ML estimates

[ML-r²SCAN] trigonal TaNb2Ga2Sn3Ru4 (No. 162): ν = 0.332
[ML-r2SCAN+rVV10 with HSE06 band edges] Pnma SrTa2O6(101) on P4bm Ba2TiSi2O8(100): conduction band offset ΔEc (positive if lower in the substrate) = -0.14 eV
[ML-r²SCAN] Ti8Sr3Au (Imm2): Debye characteristic temperature = 265 K
[ML-r²SCAN] Sr2NbN3 (Cmce): dE_g/dP = 6 meV/GPa
[ML-r²SCAN] Pt2AgIn (I4/mmm): imaginary dielectric function ε2(633 nm) = 14.7
[ML-r²SCAN] tetragonal Ba2CaInSiPd2 (No. 129): ρ × λ (worst axis) = 97 ×10⁻¹⁶ Ω m²
[ML-r²SCAN] BaScInWO6 (F-43m): DOS effective mass m*_DOS (holes) = 4.8 mₑ
[ML-r²SCAN] triclinic Ti12Ga2B3Sb8Se10 (No. 1): optical reflectivity R at 650 nm = 45.2 %
[ML-r²SCAN] tetragonal La2Ta9CuNi2Te10 (No. 115): imaginary dielectric function ε2(633 nm) = 12.3
[ML-r²SCAN] cubic Au3NbSe4 (No. 215): highest longitudinal piezoelectric coefficient g = 75 mV m/N
[ML-r²SCAN] monoclinic Pd2Au8V (No. 12): imaginary part of the interband dielectric function at 0.75 eV = 63
[ML-r²SCAN] monoclinic Sr4Zr5Si4O22 (No. 12): highest polar LO phonon frequency = 1085 cm-1
[ML-r²SCAN] orthorhombic Mg2Al2SiRu2Rh4C2 (No. 38): optical reflectivity R at 550 nm = 49.1 %
[ML-HSE06] monoclinic ScWN3 (No. 15): electronic zero-frequency reflectivity R(0) = 0.197
[ML-r²SCAN] hexagonal Sr2Ni7Al12 (No. 174): minimum unscreened plasma frequency = 2.06 eV
[ML-r²SCAN] orthorhombic ScFe2CP (No. 47): stiffness coefficient c13 = 78 GPa